Properties predicted by machine learning for known or invented materials:

formula, space group, method, modulus of hydrostatic compression [GPa]
monoclinic Al5Ti5Ta2La, Pm, ML-r²SCAN, 110
orthorhombic C8H2Cl2N2O2, Pnma, ML-r²SCAN+rVV10, 14
AlF3, Pm-3m, ML-r²SCAN, 140
hexagonal ScHCl2, P6_3/mmc, ML-r²SCAN+rVV10, 23
cubic HfBa4As4, P-43n, ML-r²SCAN+rVV10, 39
monoclinic Ca7Pd3, C2/m, ML-r²SCAN, 31
tetragonal barium fluoride iodide, P4/nmm, ML-r²SCAN+rVV10, 32
monoclinic PbTl5Si3, P2_1/m, ML-r²SCAN, 28
tetragonal Hg7Ga2SrP30, P4/nbm, ML-r²SCAN, 46
orthorhombic In5Y2Ge, Pmmm, ML-r²SCAN, 62
Y5Al4Au, P4/mmm, ML-r²SCAN, 69
tetragonal Mg4Y3, I4/mmm, ML-r²SCAN, 41
monoclinic V3TiO8, Cm, ML-r²SCAN, 169
GdSc2O4, Fd-3m, ML-r²SCAN+U, 158
Na2Al2TeS3, C2, ML-r²SCAN, 34
Sc10Eu3Sb3, P-62m, ML-r²SCAN, 55
cubic P7Ir, Im-3m, ML-r²SCAN, 140
orthorhombic VNbTi6As4O4, Cmmm, ML-r²SCAN, 143
tetragonal Co4Fe3Mg6Er3B9O3, I4/mmm, ML-r²SCAN, 154
cubic CrZn6Mn, Fm-3m, ML-r²SCAN, 90
triclinic Bi3BaS6Br12Cl2, P-1, ML-r²SCAN+rVV10, 14
orthorhombic zinc(II) sulfate, Cmcm, ML-r²SCAN, 82
rhombohedral YBiSr2O6, R-3, ML-r²SCAN, 122
orthorhombic Co5Ti5La3Ba2, Cccm, ML-r²SCAN, 42